These notes report only estimates from a machine-learned model of what the named methods would give, not calculations or measurements. Some random noise has been added.

As for the Fe(110)-on-MnP-type NiGe(011) interface carrying 9.4 atoms/nm² of Al (remark: this method has passed no lab check, and failed one on pairs that react), the film-substrate work of separation (including relaxation, with the impurity remaining on the surface where it is more stable) with estimated r2SCAN+rVV10 comes out at 2.66 J/m2.
Turning to NiAl(110) in contact with Ta2C(01-12) (anti-CdI2 structure) across an interface containing 13.3 Mg atoms per square nanometre (remark: not checked against measurements), the estimated r2SCAN separation energy per unit area (after relaxation, impurity kept on the side that minimizes the energy) amounts to 1.7 J/m2.
Density functional theory with estimated r2SCAN puts the work of separation (relaxed, with the impurity staying on whichever surface gives the lower energy) for an interface holding Si at an areal density of 10.6 nm^-2 between Ir(001) and rock salt-type NaF(001) (remark: not checked against measurements) at 0.3 J/m2.
The entry for the interface between Au(001) and MgO(001) (rock salt structure) containing S impurities at 6.3e14 cm⁻² (remark: not checked against measurements) records the estimated r2SCAN relaxed work of separation as 0.5 J/m2.
At the estimated r2SCAN level, the interfacial work of separation for Cu(111) deposited over 8.2 C atoms per square nanometre on Zr-ended aluminium diboride-type ZrB2(0001) (remark: not checked against measurements) is 3.3 J/m2.
We report the estimated r2SCAN impurity-modified work of separation for baddeleyite-type ZrO2(111) covered first with Cl impurities at 6.1e14 cm⁻² and then with Cr(110) (remark: not checked against measurements) as 0.0 J/m2.
According to estimated r2SCAN, the relaxed separation energy per unit area for Ti-ended Ti2AlC(0001) (211 MAX structure) coated with Pb(001), with B at 12.4 atoms per nm² at the boundary (remark: not checked against measurements) equals about 1.5 J/m2.
Next is a film of Mo(110) on Y2Si2O7(110) (thortveitite structure) with N at an areal density of 10.1 nm^-2 at the interface (remark: not checked against measurements), where estimated r2SCAN puts the relaxed adhesion energy (work per area to split the interface, minimized over which surface keeps the impurity) at about 1.1 J/m2.
For the Pd(111)-on-polar orthorhombic hafnia-type ZrO2(110) interface carrying Zr at 6.7 atoms per nm² (remark: not checked against measurements), the relaxed separation energy per unit area expected from estimated r2SCAN is 1.9 J/m2.
For the impurity-modified work of separation of a layer of Rh(111) on a substrate of X1 oxyorthosilicate-type La2SiO5(100) with Cl at 10.5 atoms per nm² sandwiched between them (remark: not checked against measurements), estimated r2SCAN yields 0.5 J/m².
